formula & symmetry & case & method & remark & result \\
\hline
TiPdIn2 & P4/mmm, tetragonal & - & ML-r2SCAN & - & unscreened plasma frequency 3.58 eV \\
SrHfAl & I4/mmm, tetragonal & pair of Sr_Hf and Hf_Sr antisite defects, charge: 0 & ML-r2SCAN & - & swap energy ΔE_swap for two nearby atoms 1.71 eV \\
In2SiTe & I-42d & - & ML-DD-r²SCANH with spin-orbit coupling & - & predicted electronic band gap 0.97 eV \\
Rh(111) on PbWO4(001) (scheelite structure) & - & - & ML-r²SCAN+rVV10 & this method failed a lab check & work of separation 0.98 J m-2 \\
Li4ZnIn2 & R-3m, rhombohedral & - & ML-r2SCAN & - & shear modulus G 23.7 GPa \\
ZrSiTe–ML MoSSe (S side down) interface & - & - & ML-r²SCAN+rVV10 with HSE06 band edges & this method failed a lab check & Schottky barrier Φn 0.63 eV \\
Co6PdCu & I4/mmm, tetragonal & - & ML-r2SCAN & - & incompressibility 196 GPa \\
H17PdC11ClO3 & P-1 & - & ML-r2SCAN & - & r2SCAN high-frequency relative permittivity 2.82 \\